Machine-learning estimates, not calculations

When mobile interstitial Pd in the +2 charge state in HfO2 (monoclinic) is calculated with ML-HSE06, the activation energy for migration is 3.75 eV.